Estimates, from a fitted model

compound | ML-estimated optical dielectric constant
CsNa$_{2}$ZnI$_{5}$: 3.17
Na2Pb3Nb2O9: 4.83
KRb2WBr7: 3.29
In$_{1.65}$Cu$_{0.1}$Se$_{2.9}$: 7.2
Fe$_{0.912}$Sb$_{0.038}$O: 6.5
CaCu$_{3}$Si$_{4}$O$_{12}$: 3.33
ZnCd$_{3}$O$_{4}$: 5.0
ScZn$_{2}$I$_{4}$Br$_{3}$: 3.98